We used a machine-learned model to estimate what the named method would give for every value below; these are not calculations or measurements. Some random noise has been added.

The surrogate HSE06 defect-pair binding energy for a defect pair in ZnSe (F-43m) with the Pd_i defect next to the Ag_i defect (remark: all defects neutral) is 1.2 eV.
Q: What is the surrogate HSE06 pairing energy (isolated neutral defects minus neutral pair, positive if bound) for substitutional Mn on the Zr site immediately neighbouring one In atom in place of a host Zr atom in ZrO2 (P21/c)? A: 1.0 eV.
The value we adopt for the surrogate HSE06 pair stabilization energy (energy saved by combining two neutral defects into a neutral complex) of a pair of adjacent defects in ZnSe comprising the Sn_Zn substitutional defect and an extra Cl atom between lattice sites is about 2.9 eV.
Here the pairing energy (isolated neutral defects minus neutral pair, positive if bound) for the nearest-neighbour pair of N occupying one S site and interstitial Hf in bulk 2H-MoS2 is given by surrogate HSE06 as 2.93 eV.
The surrogate HSE06 value of the complex binding energy (sum of the two neutral formation energies minus that of the neutral pair) for a defect pair in GaN (P63mc) with interstitial Zn next to the Nb_i defect is about 1.5 eV.
For the first-neighbour pair formed by Y substituting for Sn and substitutional Mg on the Sn site in SnO2, the binding energy (drop in energy from two distant neutral defects to one neutral pair) at the surrogate HSE06 level of theory is about -0.4 eV.
Surrogate HSE06 puts the neutral-pair binding energy for HfZrO4 with interstitial Cr sitting right next to Fe on the Zr sublattice at about 7.0 eV.
Question: For the nearest-neighbour configuration of Sr occupying one Mg site and Sb on the O sublattice in MgO (Fm-3m), what is the pair binding energy (energy of the isolated neutral defects minus that of the neutral pair) in surrogate HSE06? Answer: -0.93 eV.
Note on an extra Na atom between lattice sites as a nearest neighbour of La substituting for Si in 4H-SiC: pairing energy (isolated neutral defects minus neutral pair, positive if bound) with surrogate HSE06 is 2.5 eV.
We report the surrogate HSE06 association energy (energy released on pairing, with all species neutral) for an extra W atom between lattice sites and the Ge_Cu substitutional defect side by side in cuprite Cu2O as about 1.4 eV.
The table lists the surrogate HSE06 pair stabilization energy (energy saved by combining two neutral defects into a neutral complex) for the nearest-neighbour configuration of Se substituting for O and C occupying one In site in bixbyite In2O3 as 0.75 eV.
Modelling orthorhombic Si2N2O containing interstitial O and As occupying one O site as nearest neighbours with surrogate HSE06, one finds that the neutral-state binding energy is 2.0 eV.
Using surrogate HSE06, we find that the neutral-pair binding energy (positive when the pair is more stable than its separate neutral parts) for Au substituting for Y and the Pt-on-Y substitution side by side in bixbyite Y2O3 is -0.1 eV.
